formula; theory; remark; work per unit area to separate the interface into two free surfaces [J/m^2]
hexagonal AuSn (0001)/orthorhombic AlGaN2 (100) [wurtzite (11-20)] stack, lattice match 2; ML-r2SCAN+rVV10; this method failed a lab check; 1.5
trigonal Ta2C (01-11)/cubic Rb2PtCl6 (111) stack, lattice match 2; ML-r2SCAN+rVV10; this method failed a lab check; 1.2
tetragonal YSi2 (001)/tetragonal Pa (110) stack; ML-r2SCAN+rVV10; this method failed a lab check; 3.0
tetragonal Ni2B (101)/tetragonal Hf3Ge (100) stack; ML-r2SCAN+rVV10; this method failed a lab check; 4.8